Estimates, from a fitted model

For each compound: ML-estimated formation enthalpy [eV atom⁻¹]; ML-estimated Debye temperature θ_D [K]; ML-estimated modulus of rigidity [GPa]
TlH3 (thallium hydride): 0.32 159 9.9
GeO5PRb: -2.4 452 46.2
intermetallic Yb5Mg24 (space group I-43m, #217): -0.08 297 20.1
Tb4Mg3Ga2: -0.43 269 32.5
ReSn3S7: -0.48 222 20.6
CoTe (cobalt telluride): -0.20 266 43.1
intermetallic Zr5Mn3: -0.15 310 43.7
intermetallic Zr7Ir8: -0.8 242 57
Sr0.49Bi0.51F2.28 (strontium bismuth fluoride): -3.1 282 29.6
SmCo0.94Mn0.06O2.982: -2.6 457 88
Al3Ba3GaO18S3: -2.7 415 38.0
YSb3 (yttrium antimonide): -0.65 204 25.5
CaSe6O13: -1.2 270 17.8
Ni2Sb (nickel antimonide) (space group P4/nmm, #129): -0.23 317 53
AgF4Gd: -3.3 270 26.1
AlOF: -3.7 828 108
AgNO10Re2: -1.1 190 11.2
V2Ga: -0.21 469 88
DyITe: -1.6 145 13.1
Y3Al11: -0.40 410 40.1
TiSi5 (titanium silicide): -0.26 651 91
AsTi3: -0.71 330 66
C8Cd2N15Y3: -0.44 362 28.5
Er2Se3O12 (space group Pbcn): -1.8 294 24.9